Machine-learning estimates, not calculations

zinc-blende GaAs, Al on Ga's site next to Ga on As's site by ML-estimated HSE06 -> reaction energy gain for Al_Ga(0) + Ga_As(-1) → Al_Ga–Ga_As(-1) 0.1 eV
tetragonal SrTiO3, first-neighbour pair formed by a single Lu atom replacing Sr and the Sc_Ti substitutional defect by surrogate HSE06 -> charge-conserving binding energy for Lu_Sr(+1) + Sc_Ti(-1) → Lu_Sr–Sc_Ti(0) -0.1 eV
w-AlN, nearest-neighbor pair of tin replacing an aluminum atom and rhenium at an aluminum site by ML-predicted HSE06 -> binding energy of the complex formed via Re_Al(-1) + Sn_Al(+1) → Re_Al–Sn_Al(0) 0.78 eV
sapphire (Al2O3), Ca on Al's site next to interstitial Be by ML-HSE06 -> Fermi-level-dependent binding energy at mid-gap 1.24 eV
bulk hexagonal BN, vacancy of N next to interstitial Ni by ML-predicted HSE06 -> binding energy (positive if they attract) (v_N(+1) + Ni_i(+1) → v_N–Ni_i(+2)) 0.14 eV
C-type Y2O3, carbon on the oxygen site beside aluminum in place of one yttrium atom by ML-predicted HSE06 -> association energy for Al_Y(0) + C_O(+2) → Al_Y–C_O(+2) 2.23 eV
argutite (GeO2), Sb on Ge's site next to interstitial Ni by ML-predicted HSE06 -> fixed-charge binding energy (q = +1) 0.18 eV
monoclinic HfO2, Fe_Hf substitutional defect adjacent to substitutional Al on the Hf site by ML-HSE06 -> charge-conserving binding energy for Al_Hf(0) + Fe_Hf(+1) → Al_Hf–Fe_Hf(+1) 0.55 eV
zinc-blende InP, P substituting for In with substitutional Y on the In site as its nearest neighbour by ML-HSE06 -> binding energy at E_F = the conduction band's bottom 0.25 eV
Cu2O in Pn-3m, first-neighbour pair formed by Ni on the Cu sublattice and the N-on-O substitution by ML-predicted HSE06 -> binding energy for N_O(0) + Ni_Cu(0) → N_O–Ni_Cu(0) 0.92 eV
C in Fd-3m, Cl at an interstitial site in the first coordination shell of the Pt_C substitutional defect by ML-estimated HSE06 -> equilibrium binding energy at mid-gap 2.95 eV
hexagonal GaN, complex of the F_N substitutional defect and a single C atom replacing N at nearest-neighbour separation by ML-predicted HSE06 -> defect-pair binding energy for C_N(-1) + F_N(+2) → C_N–F_N(+1) 1.12 eV
MgO in Fm-3m, N interstitial beside substitutional Ca on the Mg sublattice by ML-HSE06 -> binding energy (positive if they attract) (Fermi level at the valence band's top) 0.21 eV
zinc-blende ZnTe, one Ta atom in place of a host Zn atom paired with P on the Te sublattice at nearest-neighbour distance by ML-estimated HSE06 -> binding energy (positive if they attract) (between neutral defects) 2.32 eV
HfSiO4 in I41/amd, P on the Si site next to Sr on the Si site by surrogate HSE06 -> binding energy (positive if they attract) (P_Si(+1) + Sr_Si(+1) → P_Si–Sr_Si(+2)) 0.24 eV
HfZrO4 in Pc, interstitial Cr next to interstitial H, an ordered alloy by estimated HSE06 -> reaction energy gain for Cr_i(+3) + H_i(+1) → Cr_i–H_i(+4) -0.33 eV